Estimated by a model fitted to DFT

Pmmn Cu3Sn(100) on Fd-3m LuIr2(110) by ML-estimated r2SCAN+rVV10 -> work of separation 3.2 J/m²